# Approximate values from a learned model for known or invented materials

ML-r2SCAN predicts that the La-Ni compound LaNi$_{5}$ in Imma, #74 has an interband ε2 (0.75 eV) of 56. ML-r2SCAN gives the strontium gold germanide Sr$_{2}$Au$_{3}$Ge$_{6}$ in P$\bar{6}$2m, #189 a mean interband ε2 from 800 to 2500 nm of 36.4.